Estimated by a model fitted to DFT

Formula	System	Theory	Pairing energy for La_Zn^• + Mg_Zn^× → (La_Zn–Mg_Zn)^• (positive means attraction) [eV]
ZnSe	La–Mg defect pair (La_Zn–Mg_Zn)	surrogate HSE	0.07